Machine-learning estimates, not calculations

monoclinic HfO2 [P21/c], Sn_Hf-Te_O pair by ML-estimated HSE06 (remark: shallow levels aren't counted) => transition level above valence band (0/-2) 4.53 eV